# Neural-network predictions for possibly hypothetical materials (not simulated directly)

- Cu2HgSiTe4 (I-42m): ML-HSE06 with spin-orbit coupling where it matters, averaged at 300 K, over all directions average effective mass of holes with the HSE06 hybrid functional 0.38 m_0
- Gd3Ti4V8O24 (C2/m, no. 12): ML-r²SCAN+U effective mass of holes 9.2 m_0
- SnTa2O6 (Cmc21, no. 36): ML-r2SCAN meta-GGA effective mass of holes 2.82 m_0
- NaTiSiO3(OH) (P212121, no. 19): ML-r2SCAN meta-GGA effective mass of holes 7.2 m_0
- Fr3PO3F2 (Fmm2, no. 42): ML-r2SCAN meta-GGA effective mass of holes 6.5 m_0
- Ba6AsP3S12 (C2/c, no. 15): ML-r²SCAN, without spin-orbit coupling, averaged at 300 K, over all directions avg. m_h* 3.2 m_0
- SrTeSe2 (P3112): ML-r²SCAN+rVV10 effective mass of holes 0.78 m_0
- K7Ac2Al2TlBr12Cl8 (Cm, no. 8): ML-r²SCAN+rVV10 effective mass of holes 4.3 m_0
- Rb2NaYI6 (Fm-3m, no. 225): ML-r²SCAN+rVV10 effective mass of holes 1.19 m_0
- Ca3MgZnHg6O8 (P21, no. 4): ML-r2SCAN meta-GGA effective mass of holes 1.48 m_0
- K2Na8V5AsO20 (P21/c, no. 14): ML-r2SCAN meta-GGA effective mass of holes 20.4 m_0
- CsK3Ag2Sb2Cl12 (Amm2, no. 38): ML-r²SCAN+rVV10 effective mass of holes 0.66 m_0
- Ag2CdGeTeS3 (Cm): ML-HSE06+SOC effective mass of holes 0.66 m_0
- BiGaO3 (P-3m1): ML-r2SCAN meta-GGA effective mass of holes 1.45 m_0
- Cs5SiSb3 (Pnma): ML-r²SCAN+rVV10 effective mass of holes 2.08 m_0
- Tl4IO2(CO3)3 (C2/c, no. 15): ML-r2SCAN meta-GGA effective mass of holes 5.2 m_0
- Hf2TiMnAl2CoO14 (P1, no. 1): ML-r²SCAN+U effective mass of holes 5.1 m_0
- CaCr8Ge2Mo5O24 (P21/c, no. 14): ML-r²SCAN+U effective mass of holes 8.2 m_0
- BaSrZnCdS4 (C2/c): ML-r²SCAN+rVV10 effective mass of holes 1.20 m_0
- KGdAc2O4I2 (P4/mmm): ML-r²SCAN+rVV10, averaged at 300 K avg. m_h* 1.39 m_0
- Ag(HF2)F4 (C2): ML-r²SCAN+rVV10 effective mass of holes 4.3 m_0
- Ba2Na3Sr4B15O30 (P-1, no. 2): ML-r2SCAN meta-GGA effective mass of holes 15.1 m_0
- Mg2Sr2Y2Cu6O13 (Cmm2, no. 35): ML-r2SCAN meta-GGA effective mass of holes 0.72 m_0
- C4H8ClNO2S (P21/c, no. 14): ML-r²SCAN+rVV10 effective mass of holes 8.6 m_0
- Fr14Y4Nb7OsCl46 (P21/c, no. 14): ML-r²SCAN+rVV10 effective mass of holes 12.4 m_0
- Sr6CdTh(BO3)6 (R-3, no. 148): ML-r2SCAN meta-GGA effective mass of holes 8.3 m_0
- Cs2CoPd2Se4 (Fmmm): ML-r²SCAN+rVV10 effective mass of holes 4.0 m_0
- Sn3C2Se10O25 (C2/c, no. 15): ML-r²SCAN+U+rVV10 effective mass of holes 9.9 m_0
- K2Ba10Si4O19 (P4/m, no. 83): ML-r2SCAN meta-GGA effective mass of holes 4.4 m_0
- Ca3Rh2H12 (P-3m1, no. 164): ML-r2SCAN meta-GGA effective mass of holes 1.60 m_0
- Na3Nd(BO3)2 (P21/c, no. 14): ML-r2SCAN meta-GGA effective mass of holes 4.0 m_0
- LiGeBO4 (I-4): ML-r2SCAN meta-GGA effective mass of holes 4.6 m_0